Estimated by a model fitted to DFT

Within ML-predicted DFT-r2SCAN, interstitial Mg (Mg<sub>i</sub>) diffusion in 3C-SiC (charge state +2) is found to have a migration barrier of 2.37 eV.

Within surrogate DFT-r2SCAN, interstitial In (In<sub>i</sub>) diffusion in zinc blende ZnSe (charge state +1) is found to have a migration barrier of 1 eV.